These calculated values have been blurred a little, so none is exact

fluorite CaF2, Zn interstitial in the 0 charge state by approximate r2SCAN → energy barrier for diffusion (excluding formation) (in all three dimensions) 1.38 eV
bixbyite Sc2O3, interstitial Pt, q = +2 by approximate HSE06 → hopping barrier for long-range diffusion (in all three dimensions) 1.17 eV